A fitted model's guesses for known or invented materials (not calculations):

We ran ML-r2SCAN meta-GGA on intermetallic Zr2Zn3Ni4Al [P-4m2] and found that its elastic stiffness constant C33 is 183 GPa. When orthorhombic PbBr2 (001) with a hexagonal MoTe2 (0001) overlayer is calculated with ML-r²SCAN+rVV10, the shortest distance across the interface is 3.56 angstrom. When intermetallic V4Mn3Ga [Pmmm] is calculated with ML-r2SCAN meta-GGA, the unscreened free-electron (Drude) plasma energy is 3.85 eV. When Al2CdNi3O8 [P21/c] is calculated with ML-r²SCAN+U and HSE06, the ionic dielectric constant ε_ion is 6.1.